Estimates, from a fitted model

# ML-estimated thermal conductivity k [W/(m K)]; ML-estimated highest zone-centre phonon frequency [meV]; ML-estimated formation enthalpy [eV/atom]; ML-estimated Debye temperature [kelvins]
K2SnI3Cl3 0.56 33.0 -1.30 128
CuCr0.9Sn1.1S4 1.3 46.8 -0.64 302
BaScSn 1.8 25.1 -0.72 212
tetragonal EuFPbBiS3 (P4/nmm) 0.76 40.3 -1.49 198
GeS12Se2TeY6 1.0 50.2 -1.69 294
Ce2IN3 6.7 91.0 -1.62 305
Cd0.78Be0.22Te 1.9 53.0 -0.47 179
RbYZnS3 1.6 43.1 -1.78 252